Surrogate-model predictions

{"formula": "monoclinic HfO2", "case": "1NN complex of substitutional Ca on the Hf site with a single Na interstitial", "xc": "estimated HSE06", "remark": "shallow levels aren't counted", "energy of the +1/-1 transition above the valence band top [eV]": 0.96}
{"formula": "2H-WSe2", "case": "Cu_W substitutional defect and interstitial N on neighbouring sites", "xc": "ML-estimated HSE06", "remark": "shallow levels aren't counted", "transition level above valence band (+1/0) [eV]": 0.04}